ML-r²SCAN gives the Al6W (111) surface (Cmcm) a specific surface energy of 1.34 J/m^2.

ML-r²SCAN predicts that the Al3Pr2Ge4 (100) surface (Cmce) has a specific surface energy of 0.83 J/m^2.

ML-r²SCAN gives the Th6HfLu2 (411) surface (I4/mmm) a specific surface energy of 1.22 J/m^2.

ML-r²SCAN gives the NiCuSe2 (010) surface (P-1) a specific surface energy of 0.36 J/m^2.

ML-r2SCAN+D4 predicts that the YPTe (101) surface (Pnma) has a specific surface energy of 0.70 J/m^2.

ML-r²SCAN gives the Pd7Sn2In2 (110) surface (I4/m) a specific surface energy of 1.09 J/m^2.

ML-r²SCAN gives the U2NiKS4 (130) surface (Cmcm) a specific surface energy of 0.55 J/m^2.

ML-r²SCAN predicts that the (01-12) surface of Mg4Ta3NbN8 (R-3m) has a specific surface energy of 1.38 J/m^2.

ML-r2SCAN+rVV10 gives the Cr3Si-type PtTi3 (211) surface a specific surface energy of 2.46 J/m^2.

ML-r²SCAN gives the PdK6Ge2 (01-12) surface (R-3m) a specific surface energy of 0.20 J/m^2.

ML-r2SCAN+U gives the Ru2CoBa3O9 (001) surface (Cmcm) a specific surface energy of 0.96 J/m^2.

ML-r²SCAN gives the (114) surface of Mo3BeB3 (Cmcm) a specific surface energy of 2.98 J/m^2.